Neural-network predictions for known or invented materials

Calculations on 1L h-BN on a Ta(100) electrode with ML-r2SCAN+rVV10 with HSE06 band edges (remark: this method failed a lab check) yield an Ec − EF at the interface of 1.68 eV.

Calculations on 1L α-In2Se3 (tetrahedral In down) on a Zn(10-10) electrode with ML-r2SCAN+rVV10 with HSE06 band edges (remark: this method failed a lab check) yield an Ec − EF at the interface of 0.24 eV.

Calculations on 1L PdS2 on a Bi(0001) electrode with ML-r2SCAN+rVV10 with HSE06 band edges (remark: this method failed a lab check) yield an Ec − EF at the interface of 0.43 eV.

Calculations on 1L PtSe2 on an As(0001) electrode with ML-r2SCAN+rVV10 with HSE06 band edges (remark: this method failed a lab check) yield an Ec − EF at the interface of 0.42 eV.

Calculations on 1L phosphorene on a Co(0001) electrode with ML-r2SCAN+rVV10 with HSE06 band edges (remark: this method failed a lab check) yield an Ec − EF at the interface of 0.57 eV.

With ML-r2SCAN+rVV10 with HSE06 band edges, we obtain for 1L PbI2 on an Ag(100) electrode (remark: this method failed a lab check) an Ec − EF at the interface of -0.25 eV.

Calculations on 1L PbI2 on a Tl(10-10) electrode with ML-r2SCAN+rVV10 with HSE06 band edges (remark: this method failed a lab check) yield an Ec − EF at the interface of -0.39 eV.

With ML-r2SCAN+rVV10 with HSE06 band edges, we obtain for 1L MoTe2 on a HfTe2 electrode (remark: this method failed a lab check) an Ec − EF at the interface of 1.10 eV.

Calculations on 1L SnSe2 on a TiSe2 electrode with ML-r2SCAN+rVV10 with HSE06 band edges (remark: this method failed a lab check) yield an Ec − EF at the interface of 0.40 eV.

Calculations on monolayer SnS on TaN(100) with ML-r2SCAN+rVV10 with HSE06 band edges (remark: this method failed a lab check) yield an Ec − EF at the interface of 0.72 eV.

Calculations on 1L BiOBr on an Ir(110) electrode with ML-r2SCAN+rVV10 with HSE06 band edges (remark: this method failed a lab check) yield an Ec − EF at the interface of -0.42 eV.

With ML-r2SCAN+rVV10 with HSE06 band edges, we obtain for 1L SnS on a Td-MoTe2 electrode (remark: this method failed a lab check) an Ec − EF at the interface of 1.62 eV.